Mg₁₅TcO₈Te₈ (C2) by ML-r2SCAN meta-GGA -> predicted energy gap 0.86 eV
K₂Se₂S₇(010) (C2/c) by ML-r2SCAN meta-GGA -> surface energy per unit area 0.13 J m-2